Surrogate-model predictions for known or invented materials

[ML-r2SCAN meta-GGA] SrPr2ZrO6 (space group P63/m): hole polaron binding energy = 285 meV